Calculated results with some random noise added

approximate hybrid DFT (HSE06) run on zinc-blende silicon carbide, B–Al complex (B(Si)–Al(Si)) finished: acceptor level (0/-1) above Ev = 0.45 eV